Estimates for ideal, clean interfaces

Crystal & Theory & Remark & Work of separation [J/m²] \\
\hline
cobalt(100) (Fm3̄m) on gallium arsenide (110) (F4̄3m) & ML-predicted r²SCAN+rVV10 & this method failed a lab check: work of separation & 2.44 \\
Pm-3m TiRu(100) on Pbcn Mo2C(101) & ML-predicted r²SCAN+rVV10 & - & 5.45 \\
P4/mmm MnIr(110) on P-3m1 CaMg2As2(0001) & ML-predicted r²SCAN+rVV10 & this method failed a lab check: work of separation & 1.96 \\
ditantalum nitride (101̄0) (P3̄1m) on yttrium disilicide (001) (I4₁/amd) & ML-predicted r²SCAN+rVV10 & - & 2.97 \\
Immm Li2PdO2(001) on Cc Cu2GeS3(010) & ML-predicted r²SCAN+rVV10 & - & 0.63 \\
zinc(0001)/niobium pentoxide (100) (B-type pentoxide structure) stack & ML-predicted r²SCAN+rVV10 & this method failed a lab check: a work of adhesion's change between two substrates & 0.55 \\
YGe₃(010) (Cmcm) on barium zinc oxysulfide (010) (Cmcm) & ML-predicted r²SCAN+rVV10 & this method failed a lab check: work of separation & 0.93 \\
Im-3m Li(100) on Fm-3m Rh(111) & ML-predicted r²SCAN+rVV10 & - & 2.94 \\
P4/mmm SrNb4O6(001) on F-43m InAs(110) & ML-predicted r²SCAN+rVV10 & this method failed a lab check: work of separation & 0.89 \\
Zr₃Al₃C₅(0001) (P6₃/mmc) on AuSn(101̄0) (P6₃/mmc) & ML-predicted r²SCAN+rVV10 & - & 2.05 \\
ruthenium aluminide (110)/molybdenum mononitride (101̄0) (δ-MoN structure) stack & ML-predicted r²SCAN+rVV10 & this method has passed no lab check, and failed one on pairs that react & 3.26 \\
tin telluride (110) (Fm3̄m) on lanthanum aluminate (112̄0) (R3̄c) & ML-predicted r²SCAN+rVV10 & - & 0.63 \\
P4/nmm LaCuOS(001) on C2/m As2Te3(100) & ML-predicted r²SCAN+rVV10 & - & 0.59 \\
Pnma Ir2Si(001) on I4/mcm Zr2Ni(211) & ML-predicted r²SCAN+rVV10 & - & 4.99 \\
Ca(001) on KBr(110) (rock salt structure) & ML-predicted r²SCAN+rVV10 & this method failed a lab check: a work of adhesion's change between two substrates & 0.37 \\
NbRu(111) (P4/mmm) on Sr₄P₂O(101) (I4/mmm) & ML-predicted r²SCAN+rVV10 & this method failed a lab check: work of separation & 2.08 \\
Pnma SrRuO3(010) on P-3m1 Ni2In3(10-10) & ML-predicted r²SCAN+rVV10 & - & 2.25 \\
Fm-3m SrSe(100) on P21/c As2S3(010) & ML-predicted r²SCAN+rVV10 & - & 0.37 \\
titanium ditelluride (0001) (P3̄m1) on cobalt(100) (Fm3̄m) & ML-predicted r²SCAN+rVV10 & - & 1.31 \\
Im-3m Na(100) on Fm-3m KCl(100) & ML-predicted r²SCAN+rVV10 & this method failed a lab check: work of separation & 0.11 \\
lanthanum(111)/silica(100) (rutile structure) stack & ML-predicted r²SCAN+rVV10 & this method failed a lab check: a work of adhesion's change between two substrates & 0.91 \\
iridium(001)/tantalum carbide (001) (rock salt structure) stack & ML-predicted r²SCAN+rVV10 & this method has passed no lab check, and failed one on pairs that react & 4.16 \\
Fm-3m Co2FeGa(100) on P4mm PbTiO3(100) & ML-predicted r²SCAN+rVV10 & this method failed a lab check: work of separation & 2.45 \\
Pnnm RuSb2(110) on R-3m Sr3V2O8(01-12) & ML-predicted r²SCAN+rVV10 & - & 0.55 \\
SrNb₄O₆(001) (P4/mmm) on Ag₂BaS₂(101̄1) (P3̄m1) & ML-predicted r²SCAN+rVV10 & this method failed a lab check: work of separation & 1.16 \\
boron arsenide (110) (F4̄3m) on barium titanate (110) (P4mm) & ML-predicted r²SCAN+rVV10 & - & 1.55 \\
LaMg₃(100) (Fm3̄m) on Sr₂Sn(100) (Pnma) & ML-predicted r²SCAN+rVV10 & this method failed a lab check: work of separation & 1.09 \\
Im-3m Cs(111) on R-3c Ga2O3(0001) & ML-predicted r²SCAN+rVV10 & this method failed a lab check: work of separation & 1.41 \\
technetium(0001) (P6₃/mmc) on Ba₂ZnSb₂(011) (Ibam) & ML-predicted r²SCAN+rVV10 & this method failed a lab check: work of separation & 1.85 \\
P63/mcm Y5Ge3(0001) on Pm-3m NiAl(110) & ML-predicted r²SCAN+rVV10 & - & 2.36 \\
PtIn₂(110) (Fm3̄m) on iron platinum (101) (P4/mmm) & ML-predicted r²SCAN+rVV10 & - & 2.69 \\
magnesium(0001) (P6₃/mmc) on LaPt₂(100) (Fd3̄m) & ML-predicted r²SCAN+rVV10 & - & 2.26 \\